a film of Re2P on SiGe(110) was studied in ML-r2SCAN with HSE06 band edges (remark: this method failed a lab check), where its φ_Bn equals 0.65 eV. Within ML-r2SCAN with HSE06 band edges, a film of RuO2 on H-terminated diamond(111) (remark: this method failed a lab check) is found to have a φ_Bn of 4.80 eV. ScPd2Ga on Cd2SeTe(001) was studied in ML-r2SCAN with HSE06 band edges (remark: this method failed a lab check), where its φ_Bn equals -0.17 eV. a film of Pd2Ge on 4H-SiC(000-1) was studied in ML-r2SCAN with HSE06 band edges (remark: this method failed a lab check), where its φ_Bn equals 1.13 eV. Within ML-r2SCAN with HSE06 band edges, a film of TiB2 on Ge(001) (remark: this method failed a lab check) is found to have a φ_Bn of 0.56 eV. a film of YPt2 on α-Ga2O3(0001) was studied in ML-r2SCAN with HSE06 band edges (remark: this method failed a lab check), where its φ_Bn equals 0.35 eV. Within ML-r2SCAN with HSE06 band edges, a film of Ti3Rh5 on Si(111) (remark: this method failed a lab check) is found to have a φ_Bn of 0.60 eV. Within ML-r2SCAN with HSE06 band edges, a film of ScAg on InGaP2(001) (remark: this method failed a lab check) is found to have a φ_Bn of 0.55 eV. a film of TaMoN on AlGaSb2(001) was studied in ML-r2SCAN with HSE06 band edges (remark: this method failed a lab check), where its φ_Bn equals 0.50 eV. Within ML-r2SCAN with HSE06 band edges, RhAs on Ga2AsP(001) (remark: this method failed a lab check) is found to have a φ_Bn of 1.18 eV. Within ML-r2SCAN with HSE06 band edges, a film of Sc5Si3 on β-Ga2O3(100) (remark: this method failed a lab check) is found to have a φ_Bn of 0.03 eV. Within ML-r2SCAN with HSE06 band edges, a film of VGe2 on BeTe(110) (remark: this method failed a lab check) is found to have a φ_Bn of 1.79 eV. TaIr on GaAs(001) was studied in ML-r2SCAN with HSE06 band edges (remark: this method failed a lab check), where its φ_Bn equals 0.56 eV. Within ML-r2SCAN with HSE06 band edges, a film of Mo on GaN(10-10) (remark: this method failed a lab check) is found to have a φ_Bn of 0.88 eV. Within ML-r2SCAN with HSE06 band edges, a film of Hf5Si3 on Si(111), with Cl segregated at the interface (remark: this method failed a lab check) is found to have a φ_Bn of 0.44 eV. Within ML-r2SCAN with HSE06 band edges, a film of Fe3Si on 6H-SiC(0001) (remark: this method failed a lab check) is found to have a φ_Bn of 0.91 eV. a film of HfIr3 on ZnO(0001) was studied in ML-r2SCAN with HSE06 band edges (remark: this method failed a lab check), where its φ_Bn equals -0.71 eV. a film of Sc2Pt on H-terminated diamond(111) was studied in ML-r2SCAN with HSE06 band edges (remark: this method failed a lab check), where its φ_Bn equals 4.27 eV. Within ML-r2SCAN with HSE06 band edges, a film of TiSb2 on ZnSe(001) (remark: this method failed a lab check) is found to have a φ_Bn of 1.02 eV. Tb on AlN(000-1) was studied in ML-r2SCAN with HSE06 band edges (remark: this method failed a lab check; 4f levels left out), where its φ_Bn equals 2.08 eV. Within ML-r2SCAN with HSE06 band edges, a film of ScPd on CdS(0001) (remark: this method failed a lab check) is found to have a φ_Bn of -0.28 eV. Within ML-r2SCAN with HSE06 band edges, MoPt2Si3 on ZnO(10-10) (remark: this method failed a lab check) is found to have a φ_Bn of -0.15 eV. a film of CuSe2 on Si(111) was studied in ML-r2SCAN with HSE06 band edges (remark: this method failed a lab check), where its φ_Bn equals 0.39 eV. Within ML-r2SCAN with HSE06 band edges, ReB2 on Ge(001) (remark: this method failed a lab check) is found to have a φ_Bn of 0.56 eV. Within ML-r2SCAN with HSE06 band edges, a film of NbPd3 on InP(110) (remark: this method failed a lab check) is found to have a φ_Bn of 0.34 eV. Within ML-r2SCAN with HSE06 band edges, TaGe2 on α-Ga2O3(0001) (remark: this method failed a lab check) is found to have a φ_Bn of 1.07 eV. a film of Ni5Ga3 on Ge(110) was studied in ML-r2SCAN with HSE06 band edges (remark: this method failed a lab check), where its φ_Bn equals 0.52 eV. Within ML-r2SCAN with HSE06 band edges, a film of Pd3Sn on ZnSe(110) (remark: this method failed a lab check) is found to have a φ_Bn of 1.06 eV. Within ML-r2SCAN with HSE06 band edges, a film of Zr5Si3 on Ge(001) (remark: this method failed a lab check) is found to have a φ_Bn of 0.50 eV. Within ML-r2SCAN with HSE06 band edges, a film of Fe2CuGe2 on α-Ga2O3(0001) (remark: this method failed a lab check) is found to have a φ_Bn of 1.51 eV. Within ML-r2SCAN with HSE06 band edges, a film of Cr3Ga on Si(111) (remark: this method failed a lab check) is found to have a φ_Bn of 0.44 eV. Within ML-r2SCAN with HSE06 band edges, a film of Os on 3C-SiC(110) (remark: this method failed a lab check) is found to have a φ_Bn of 0.68 eV.